Rough figures, taken from calculations and perturbed at random.

Modelling the O vacancy complexed with a Nb dopant on a Ti site in rutile titanium(IV) oxide (remark: sensitive to the host's soft mode) with approximate HSE06, one finds that the pair binding energy (energy cost of separating the pair) for neutral defects is 0.0 eV.
Turning to Ga on Si's site next to interstitial Li in α-quartz SiO2 (P3221) (remark: Ga_Si–Li_i can rearrange into a lower defect), the approximate HSE06 pair binding energy (energy cost of separating the pair) for neutral defects amounts to 7.1 eV.
Going by approximate HSE06, the pair binding energy (energy cost of separating the pair) for neutral defects for an Y dopant on a Ge site complexed with an Al dopant on a Ge site in alpha-quartz germanium(IV) oxide (P3₁21) (remark: Al_Ge–Y_Ge can rearrange into a lower defect; Y_Ge can rearrange into a lower defect) should be 1.77 eV.
The predicted pair binding energy (energy cost of separating the pair) for neutral defects for the Si vacancy complexed with an As dopant on a Si site in zinc-blende SiGe (F4̄3m, alloy with ordered site occupancy) (remark: As_Si–v_Si(0) can rearrange into a lower defect), using approximate HSE06, is 1.20 eV.
We consider the Al vacancy complexed with a Hf dopant on an Al site in aluminium nitride (AlN) (remark: v_Al can rearrange into a lower defect), for which the approximate HSE06 pair binding energy (energy cost of separating the pair) for neutral defects is 4.28 eV.
Note on a Li interstitial complexed with a N dopant on an O site in alpha-quartz silicon(IV) oxide (P3₂21): pair binding energy (energy cost of separating the pair) for neutral defects with approximate HSE06 is 5.3 eV.
The approximate HSE06 value of the pair binding energy (energy cost of separating the pair) for neutral defects for a H interstitial complexed with an Al dopant on a Ti site in anatase titanium(IV) oxide (I4₁/amd) is about 2.9 eV.
Our approximate HSE06 estimate of the pair binding energy (energy cost of separating the pair) for neutral defects for a Zr dopant on a Si site complexed with a C dopant on a Si site in alpha-quartz silicon(IV) oxide (P3₂21) is 0.3 eV.
The approximate HSE06 number for the pair binding energy (energy cost of separating the pair) for neutral defects of Na on Cu's site next to a vacancy of O in Cu2O (Pn-3m) is about -0.02 eV.
We consider P on C's site next to Sn on C's site in C (Fd-3m), for which the approximate HSE06 pair binding energy (energy cost of separating the pair) for neutral defects is -2.24 eV.
Approximate HSE06 pair binding energy (energy cost of separating the pair) for neutral defects for a La dopant on a Zr site complexed with a La dopant on a Hf site in hafnium zirconate (HfZrO₄) (Pc, alloy with ordered site occupancy): 1.2 eV.
When a Mg dopant on a Si site complexed with a F dopant on an O site in alpha-quartz silicon(IV) oxide (P3₂21) (remark: the host may rearrange around F_O(0); the host may rearrange around Mg_Si(0)) is treated with approximate HSE06, the pair binding energy (energy cost of separating the pair) for neutral defects is about 6.0 eV.
Going by approximate HSE06, the pair binding energy (energy cost of separating the pair) for neutral defects for a H interstitial complexed with an Al dopant on a Si site in 3C-carborundum (F4̄3m) (remark: Al_Si(0) may not be converged) should be 3.47 eV.
With approximate HSE06, the pair binding energy (energy cost of separating the pair) for neutral defects for a C interstitial complexed with a Si-on-C antisite in 4H-carborundum is 1.5 eV.
Our approximate HSE06 estimate of the pair binding energy (energy cost of separating the pair) for neutral defects for a H interstitial complexed with a Mg dopant on a Zn site in zinc monoxide (ZnO) is about -0.4 eV.
If approximate HSE06 is used for a H interstitial complexed with an O dopant on a N site in c-boron nitride, the resulting pair binding energy (energy cost of separating the pair) for neutral defects is about 3.12 eV.
Method: approximate HSE06; property: pair binding energy (energy cost of separating the pair) for neutral defects; structure: a Ga interstitial complexed with a Be dopant on a Ga site in β-gallium sesquioxide (remark: Be_Ga–Ga_i(+2) has rearranged away from the named sites); value: about 5.54 eV.
